Predictions of a model fitted to DFT:

[ML-DFT (r2SCAN)] AlNiCa (space group Pnma, #62): imaginary part of the interband dielectric function at 0.5 eV = 67
[ML-DFT (r2SCAN)] Pd7Ag5NiTa6Y3 (space group Cmmm, #65): imaginary part of the interband dielectric function at 0.5 eV = 78
[ML-DFT (r2SCAN)] Pt3Ca4Ge (space group Pmm2, #25): imaginary part of the interband dielectric function at 0.5 eV = 28.6
[ML-DFT (r2SCAN)] Pd3MgB (space group Cm, #8): imaginary part of the interband dielectric function at 0.5 eV = 56
[ML-DFT (r2SCAN)] V3S4 (space group R-3): imaginary part of the interband dielectric function at 0.5 eV = 16.6
[ML-DFT (r2SCAN)] AlGa2CeY (space group Imm2, #44): imaginary part of the interband dielectric function at 0.5 eV = 46
[ML-DFT (r2SCAN)] CaY2 (space group I4/mmm): imaginary part of the interband dielectric function at 0.5 eV = 43.9
[ML-DFT (r2SCAN)] Fe3MnMg2 (space group R-3m, #166): imaginary part of the interband dielectric function at 0.5 eV = 70